# Properties predicted by machine learning for real and hypothetical materials

When N on O's site in Sc2O3 (space group C2/m) is calculated with ML-r²SCAN with HSE06 band edges (remark: further charges may be stable), the transition level below conduction band (0/-1) is 3.51 eV.

We ran ML-HSE06 on a Mg-on-In substitution (Mg_In) in CdInSbS (space group P2/m, #10) (remark: further charges may be stable) and found that its transition level below conduction band (0/-1) is 0.46 eV.

When Se vacancy in AgYSe2 (space group Pna21) is calculated with ML-HSE06 (remark: further charges may be stable), the transition level below conduction band (0/-1) is 0.20 eV.

When a F-on-S substitution (F_S) in ZnGa4As4S (space group R3m, #160) is calculated with ML-HSE06 (remark: further charges may be stable), the transition level below conduction band (0/-1) is 0.42 eV.

When a N-on-O substitution (N_O) in strontium indium tantalum oxide (Sr2InTaO6) (space group C2/m, #12) is calculated with ML-DD-RSH-CAM (remark: further charges may be stable), the transition level below conduction band (0/-1) is 4.13 eV.

We ran ML-r²SCAN with HSE06 band edges on Na on Gd's site in Gd2O3 (space group C2/m) (remark: further charges may be stable) and found that its transition level below conduction band (0/-1) is 4.41 eV.

We ran ML-HSE06 on a Si-on-N substitution (Si_N) in Cu(C4H4N2)(SCN) (space group P2_1, #4) (remark: further charges may be stable) and found that its transition level below conduction band (0/-1) is 1.81 eV.

When a N-on-O substitution (N_O) in Sn(IO3)4 (space group P-1, #2) is calculated with ML-HSE06 (remark: further charges may be stable), the transition level below conduction band (0/-1) is 2.46 eV.

We ran ML-r²SCAN with HSE06 band edges on a Si-on-Sn substitution (Si_Sn) in silver mercury tin sulfide (Ag2HgSnS4) (space group I-42m, #121) (remark: further charges may be stable) and found that its transition level below conduction band (0/-1) is 0.01 eV.

We ran ML-r²SCAN+rVV10 with HSE06 band edges on P vacancy in Zn2SnSiP4 (space group I-4) (remark: further charges may be stable) and found that its transition level below conduction band (0/-1) is 0.69 eV.

We ran ML-r²SCAN with HSE06 band edges on a Ni-on-O substitution (Ni_O) in Cd2OSe (space group I-42d, #122) (remark: further charges may be stable) and found that its transition level below conduction band (0/-1) is 0.01 eV.

When a N-on-O substitution (N_O) in Ca2LuSbO6 (space group I4/m, #87) is calculated with ML-HSE06 (remark: further charges may be stable), the transition level below conduction band (0/-1) is 3.20 eV.

We ran ML-r²SCAN with HSE06 band edges on a Ta-on-Hf substitution (Ta_Hf) in Hf3GeO8 (space group I-42m, #121) (remark: further charges may be stable) and found that its transition level below conduction band (0/-1) is 1.16 eV.

We ran ML-HSE06 on a Fe-on-W substitution (Fe_W) in barium copper tungsten oxide (Ba2CuWO6) (space group Cmc2_1, #36) (remark: further charges may be stable) and found that its transition level below conduction band (0/-1) is 2.68 eV.

We ran ML-HSE06 on N on O's site in SiO2 (space group I-42d) (remark: further charges may be stable) and found that its transition level below conduction band (0/-1) is 3.78 eV.

We ran ML-DD-RSH-CAM on a F-on-O substitution (F_O) in calcium gold oxide (CaAu2O4) (space group I4_1/a, #88) (remark: further charges may be stable) and found that its transition level below conduction band (0/-1) is 0.97 eV.

We ran ML-HSE06 on an O-on-F antisite (O_F) in CaY2Ge2O7F2 (space group P-1, #2) (remark: further charges may be stable) and found that its transition level below conduction band (0/-1) is 4.29 eV.

We ran ML-r²SCAN+rVV10 with HSE06 band edges on a vacant Br site (Va_Br) in barium silver bromide (BaAgBr3) (space group C2/m, #12) (remark: further charges may be stable) and found that its transition level below conduction band (0/-1) is 1.15 eV.

We ran ML-r²SCAN with HSE06 band edges on a Se-on-As substitution (Se_As) in Cu6Hg3As4S12 (space group R3, #146) (remark: further charges may be stable) and found that its transition level below conduction band (0/-1) is 0.61 eV.

When interstitial O in Bi2Ti2O7 (space group C2/m) is calculated with ML-r²SCAN with HSE06 band edges (remark: further charges may be stable), the transition level below conduction band (0/-1) is 2.43 eV.

We ran ML-HSE06 on Co on Si's site in Mg2SnSiAs4 (space group I-4) (remark: further charges may be stable) and found that its transition level below conduction band (0/-1) is 1.22 eV.

We ran ML-r²SCAN+rVV10 with HSE06 band edges on a vacant Se site (Va_Se) in GeSeO (space group P2_1/c, #14) (remark: further charges may be stable) and found that its transition level below conduction band (0/-1) is 0.65 eV.

We ran ML-HSE06 on V on Nb's site in NbVO5 (space group P21/c) (remark: further charges may be stable) and found that its transition level below conduction band (0/-1) is 1.06 eV.

When a Cl-on-Se substitution (Cl_Se) in magnesium rhodium selenide (MgRh2Se4) (space group Fd-3m, #227) is calculated with ML-r²SCAN with HSE06 band edges (remark: further charges may be stable), the transition level below conduction band (0/-1) is 0.01 eV.